| compound | space group | system | method | remark | result |
|---|---|---|---|---|---|
| non-crystalline Ti27.8Pb8.3O63.9 | - | - | ML-r2SCAN+rVV10 | a learned potential made the glass | formation energy -2.99 eV/atom |
| tetragonal Ag1 Au1 Sr4 | P4/mmm | neutral vacancy on the gold sublattice, under gold-rich conditions | ML-r²SCAN | - | formation energy 1.76 eV |